Surrogate-model predictions for real and hypothetical materials:

Ag2Zn3O4 (P1) by ML-HSE -> estimated band gap Eg 1.22 eV